Estimates, from a fitted model

For each compound: ML-estimated band gap [eV]; ML-estimated modulus of rigidity [GPa]; ML-estimated Young's modulus [GPa]
monoclinic Ti2O2NI (C2/c, no. 15): 1.2 35.2 90
AgVS3: 0.61 26.4 67
K2TiAg2S4: 2.3 14.6 37.2
Cs2AgBi0.52Sb0.48Br6: 2.1 8.9 23.1
Al0.86Ga0.14As0.556Sb0.444: 1.5 36.4 88
Ca12GdNbPd2O20: 2.6 56 142
Tl0.22Rb1.78In2SeS3: 2.7 12.4 31.7
Ti0.91Zr0.09O2: 3.2 87 231
BeSb2O6: 3.8 113 286
Cr2S4Sr: 1.4 36.8 92
Cr2WCa6O12: 2.3 79 193
KEu0.97Sr0.03PSe4: 2.0 10.5 26.4
KSi2As3: 1.3 15.7 39.7
Cu3Eu2H10: 2.1 27.1 68
Ga1.89Sn0.11O3: 4.9 77 210
Cu2Ca2BaSe11: 1.3 16.6 42.6
Bi8Cd7S19: 1.3 21.7 55
Zn0.85Cd0.15O: 2.8 38.7 104
ZnPr2BaSe5: 2.0 28.4 71
Na0.3K0.7Br: 7.0 8.7 21.5
K2SiAg2O4: 3.0 16.7 44.2
CsPbBr1.59Cl1.41: 2.6 8.0 20.9
CuSi5Se8: 1.7 15.6 40.3
Mg3Sb1.6Ru0.4: 0.9 31.4 80